Machine-learning estimates, not calculations

With ML-predicted HSE06, we obtain for Mo migration by the vacancy mechanism in SiC (space group P63mc) (4H, on C's site, paired with a vacancy of C, charge -2) a migration barrier of 4.24 eV.